Formula	Space group	Theory	Interband ε2 at 0.5 eV
monoclinic Ni11GaHf2La2	Cm	ML-r²SCAN	82
orthorhombic PtCuHo6	Pnma	ML-r²SCAN	64
Cu2GeTe2S	Cc	ML-r2SCAN+rVV10	10.7
Te8C4O3N	R-3m	ML-r²SCAN	7.6
tetragonal GaCu4Ni5	P4/mmm	ML-r²SCAN	69
tetragonal Sn4ZnNi	I4/m	ML-r²SCAN	107
tetragonal Mo3TiLa2Sb4	P-4m2	ML-r²SCAN	41.0
orthorhombic RhAgCa2N2	Pmmm	ML-r²SCAN	12.3
orthorhombic InAu4Zr	Cmmm	ML-r²SCAN	19.7
monoclinic RhRu5Ti5Ta6Hf	C2/m	ML-r²SCAN	65
cubic Ga11Pd2	Pm-3	ML-r²SCAN	121
orthorhombic Pd3In9Mg10Hf2	Cmc21	ML-r²SCAN	123